Surrogate-model predictions for known or invented materials (not calculations).

Compound	Method	Remark	Formation energy [eV/atom]
amorphous iron-titanium-phosphorus (69 at.% Fe, 10 at.% Ti and 21 at.% P)	ML-r²SCAN	a learned potential made the glass	-0.22
amorphous Co61Si39 oxynitride with 8% N	ML-r2SCAN+rVV10	a learned potential made the glass	-2.22
non-crystalline germanium-tellurium-selenium (60 at.% Ge, 8 at.% Te and 32 at.% Se)	ML-r2SCAN+rVV10	a learned potential made the glass	-0.01
non-crystalline magnesium-aluminum-boron-carbon (17 at.% Mg, 8 at.% Al, 27 at.% B and 48 at.% C)	ML-r²SCAN	a learned potential made the glass	-0.07
non-crystalline Ge17.4Nb13.7O68.9	ML-r2SCAN+rVV10	a learned potential made the glass	-2.24
non-crystalline germanium-antimony-selenium (18 at.% Ge, 13 at.% Sb and 69 at.% Se)	ML-r2SCAN+rVV10	a learned potential made the glass	-0.16
amorphous iron-nickel-boron (55 at.% Fe, 23 at.% Ni and 22 at.% B)	ML-r²SCAN	a learned potential made the glass	-0.01
non-crystalline Si31.1Sr9.8O33.1N26	ML-r2SCAN+rVV10	a learned potential made the glass	-2.20
non-crystalline Sn27.3Si6O66.7	ML-r2SCAN+rVV10	a learned potential made the glass	-1.91
amorphous iron-zirconium-boron (80 at.% Fe, 11 at.% Zr and 9 at.% B)	ML-r²SCAN	a learned potential made the glass	0.06
amorphous Hf60Si19Cu16Al5 oxide	ML-r2SCAN+rVV10	a learned potential made the glass	-3.28
a-Ga3As	ML-r2SCAN+rVV10	a learned potential made the glass	-0.02
amorphous molybdenum-tantalum (54 at.% Mo and 46 at.% Ta, density 2.019 g/cm³)	ML-r2SCAN+rVV10	a learned potential made the glass	0.26
non-crystalline Sn25.4Sr11.9O62.7	ML-r2SCAN+rVV10	a learned potential made the glass	-2.13
non-crystalline La25.6Y17.8O39.6N17	ML-r2SCAN+rVV10	a learned potential made the glass	-2.96
non-crystalline Zr11.6K10.4Si10Al8O60.2	ML-r2SCAN+rVV10	a learned potential made the glass	-3.13
non-crystalline Hf19.6Sc17.4O58.6N4.4	ML-r2SCAN+rVV10	a learned potential made the glass	-3.62
non-crystalline Si18.8Ge16O56.8N8.5	ML-r2SCAN+rVV10	a learned potential made the glass	-2.14
amorphous Sb11Ge14S48La27	ML-r2SCAN+rVV10	a learned potential made the glass	-1.28
non-crystalline gallium-niobium-selenium (34 at.% Ga, 22 at.% Nb and 44 at.% Se)	ML-r2SCAN+rVV10	a learned potential made the glass	-0.48
amorphous cobalt-titanium-boron (66 at.% Co, 24 at.% Ti and 10 at.% B)	ML-r²SCAN	a learned potential made the glass	-0.10
non-crystalline magnesium-antimony-sulfur (50 at.% Mg, 28 at.% Sb and 22 at.% S)	ML-r2SCAN+rVV10	a learned potential made the glass	-0.75
non-crystalline Hf31.4Si3.5O56N9.1	ML-r2SCAN+rVV10	a learned potential made the glass	-3.35
non-crystalline phosphorus-tellurium-selenium (32 at.% P, 28 at.% Te and 40 at.% Se)	ML-r2SCAN+rVV10	a learned potential made the glass	0.07